Machine-learning estimates, not calculations

ML-r²SCAN+rVV10 gives V2Se9(110) covered by ThP(100) (remark: this method failed a lab check: work of separation) a work per unit area to separate the interface into two free surfaces of 1.46 J/m^2.

ML-r²SCAN+rVV10 gives Im-3m Li(100) on Pm-3m TmAu(111) a work per unit area to separate the interface into two free surfaces of 1.72 J/m^2.

ML-r²SCAN+rVV10 predicts that Pnma Sb2Se3(101) on F-43m InP(100) has a work per unit area to separate the interface into two free surfaces of 0.63 J/m^2.

ML-r²SCAN+rVV10 gives Fd-3m Ge(110) on I-42d AgGaS2(103) a work per unit area to separate the interface into two free surfaces of 1.36 J/m^2.

ML-r²SCAN+rVV10 predicts that CuAu(101) on top of TiAl-terminated Ti3AlN(111) (remark: this method has passed no lab check, and failed one on pairs that react) has a reversible work per unit area to separate the interface into two free surfaces of 3.65 J/m^2.

ML-r²SCAN+rVV10 predicts that Pbcn Mo2C(101) on Cmcm CsCuO(010) (remark: this method failed a lab check: work of separation) has a work per unit area to separate the interface into two free surfaces of 1.28 J/m^2.

ML-r²SCAN+rVV10 predicts that La2O2Te(103) covered by Mo2N(101) (remark: this method failed a lab check: work of separation) has a work per unit area to separate the interface into two free surfaces of 1.95 J/m^2.

ML-r²SCAN+rVV10 gives PbS(110) covered by V2MoO8(010) a work per unit area to separate the interface into two free surfaces of 0.85 J/m^2.

ML-r²SCAN+rVV10 predicts that Ba2ZnN2(110) covered by Hf2Ge(101) (remark: this method failed a lab check: work of separation) has a work per unit area to separate the interface into two free surfaces of 1.97 J/m^2.

ML-r²SCAN+rVV10 predicts that AcH2(111) covered by Hf2Te(100) has a work per unit area to separate the interface into two free surfaces of 1.32 J/m^2.

ML-r²SCAN+rVV10 gives ZnSnF6(01-12) covered by Zr3O(0001) (remark: this method failed a lab check: work of separation) a work per unit area to separate the interface into two free surfaces of 3.97 J/m^2.

ML-r²SCAN+rVV10 gives Fm-3m ScSb(100) on Pm-3n Cr3Si(100) a work per unit area to separate the interface into two free surfaces of 2.03 J/m^2.

ML-r²SCAN+rVV10 predicts that Pnma Ru4Si3(001) on P-421m BaS3(100) (remark: this method failed a lab check: work of separation) has a work per unit area to separate the interface into two free surfaces of 1.79 J/m^2.

ML-r²SCAN+rVV10 predicts that MgB2(0001) covered by Ti2C(111) has a work per unit area to separate the interface into two free surfaces of 8.46 J/m^2.

ML-r²SCAN+rVV10 gives FePd(101) covered by W2C(010) a work per unit area to separate the interface into two free surfaces of 3.95 J/m^2.

ML-r²SCAN+rVV10 predicts that Pnma Co2Si(001) on P41212 TeO2(100) (remark: this method failed a lab check: work of separation) has a work per unit area to separate the interface into two free surfaces of 2.41 J/m^2.